Rough figures, taken from calculations and perturbed at random.

The approximate PBE0 functional places the transition level ε(+/2+) measured from the VBM for interstitial H adjacent to N-site O in h-BN (remark: O_N–H_i(+2) is lower with its parts further apart) at 0.19 eV.
Modelling the TiN(110)–TiS₃ monolayer interface (remark: the sheet didn't stay whole) with approximate r2SCAN+rVV10, one finds that the unrelaxed work of separation W_sep is 2.62 J/m².
Modelling Ga_Ge at the a-Ti₀.₅₀(Si,Ge)0.50/Si₀.₅Ge₀.₅ contact (plane 4, site 4, 2 Ge + 2 Si neighbours, sample 1) with approximate r2SCAN (VASP, unrelaxed, k points: 2), one finds that the segregation energy ΔE_seg vs. bulk is about -0.39 eV.
We report the approximate r2SCAN with HSE06 band edges Schottky barrier Φ_p for a film of Ni₄B₃ on Si(111) (remark: this method failed its lab check) as 0.64 eV.
Checked the approximate r²SCAN pair binding energy (Pt_Si⁺ + Oᵢ⁰ ⇌ (Pt_Si–Oᵢ)⁺, > 0 is attractive) for interstitial O adjacent to a substitutional Pt impurity in diamond cubic Si (Fd3̄m, cubic) and got 0.12 eV.
The approximate r2SCAN+rVV10 with HSE06 band edges prediction for the Schottky barrier Φ_p of trigonal CaZn₂P₂(0001) contacted by CdI2-type PdTe₂(0001) (remark: this method failed a lab check: a barrier's change between two metals on one substrate) is about 0.12 eV.
